Surrogate-model predictions

At the estimated r2SCAN level, migration of the Cr_Si–V_Si pair in 3C-CSi (charge state +1) shows a migration barrier of 5.77 eV.